Machine-learning estimates, not calculations

| compound | functional | remark | result |
|---|---|---|---|
| I4/mmm TiAl3(112) on Pnma NiSi(001) | surrogate r²SCAN+rVV10 | - | work per unit area to separate the interface into two free surfaces 3.02 J/m² |
| TeO<sub>2</sub> (100) on a RuAl<sub>2</sub> (001) substrate | surrogate r²SCAN+rVV10 | - | work per unit area to separate the interface into two free surfaces 1.37 J/m² |
| CdCl<sub>2</sub> (0001) on a ZrS<sub>2</sub> (0001) substrate | surrogate r²SCAN+rVV10 | - | work per unit area to separate the interface into two free surfaces 0.24 J/m² |
| P-43m Cu3VS4(110) on Fm-3m Mg2Si(110) | surrogate r²SCAN+rVV10 | - | work per unit area to separate the interface into two free surfaces 1.13 J/m² |
| Os (10-11) on a Be (0001) substrate | surrogate r²SCAN+rVV10 | - | work per unit area to separate the interface into two free surfaces 4.89 J/m² |
| YScO<sub>3</sub> (001) on a VFeSb (110) substrate | surrogate r²SCAN+rVV10 | - | work per unit area to separate the interface into two free surfaces 2.36 J/m² |
| R-3 Y6WO12(11-20) on P63/mmc MoS2(0001) | surrogate r²SCAN+rVV10 | - | work per unit area to separate the interface into two free surfaces 0.45 J/m² |
| Na (100) on a PtCoO<sub>2</sub> (0001) substrate | surrogate r²SCAN+rVV10 | - | work per unit area to separate the interface into two free surfaces 3.53 J/m² |
| monoclinic HfZrO<sub>4</sub> (102) [ferroelectric hafnia (210)] on a CsS (011) substrate | surrogate r²SCAN+rVV10 | - | work per unit area to separate the interface into two free surfaces 1.02 J/m² |
| Mg (10-11) on a Cr<sub>3</sub>C<sub>2</sub> (001) substrate | surrogate r²SCAN+rVV10 | - | work per unit area to separate the interface into two free surfaces 2.6 J/m² |
| interface between La (001) and rutile-structured SiO<sub>2</sub> (100) | surrogate r²SCAN+rVV10 | this method failed a lab check: a work of adhesion's change between two substrates | reversible work per unit area to separate the interface into two free surfaces 0.81 J/m² |
| I4/mmm In(001) on Pm-3m LuPd(100) | surrogate r²SCAN+rVV10 | - | work per unit area to separate the interface into two free surfaces 2.62 J/m² |
| Pnma CaSnO3(100) on F-43m AlAs(110) | surrogate r²SCAN+rVV10 | - | work per unit area to separate the interface into two free surfaces 1.98 J/m² |
| interface between Be (0001) and Ta<sub>2</sub>Si (101) | surrogate r²SCAN+rVV10 | this method has passed no lab check, and failed one on pairs that react | reversible work per unit area to separate the interface into two free surfaces 3.59 J/m² |
| TaB (001) on a BiTi<sub>8</sub>O<sub>7</sub> (010) substrate | surrogate r²SCAN+rVV10 | - | work per unit area to separate the interface into two free surfaces 2.86 J/m² |
| I41/amd Zr9S2(001) on Pnma Ca2Sn(100) | surrogate r²SCAN+rVV10 | this method failed a lab check: work of separation | work per unit area to separate the interface into two free surfaces 1.96 J/m² |